Estimates, from a fitted model

# ML-estimated bulk modulus B [GPa]
GaK2Si, 21
Cs2CdCO4, 38
Al8La2O18Zn3, 140
Ge5Sr, 56
CoHg4, 54
AlKSe2, 22
Au0.1S0.9Te2, 22
La2GeO4(SnO3), 150
Na3LiO2, 56
Hg0.9Cd0.1Te, 44
Sr6Li3N5, 56
Ag1.59Tl0.4Te, 40
ErO11Re2Sb, 54
SrNi0.6Pd2.4B0.32, 110
Ba3B, 12
AlCTaZr, 180
Nd3S8SrV, 65
CeGeO4, 170
Zr3Sb7, 90
MnO6Pd3, 180
LiScCr4O8 [F-43m], 190
Mg0.36Fe0.64O, 150
InO3Rb3, 38
Ge2O3 [Pnma], 42
CaCu3Sn4O12, 200
O3SrZn, 110
PbPr6V13, 78
Pd5Si3, 170
Zn0.74Fe0.18Mg0.08Ga0.8Al1.19O4, 200
Ga6KOs2, 80
Co4O9Ti2, 180
Zn3P2Se8, 37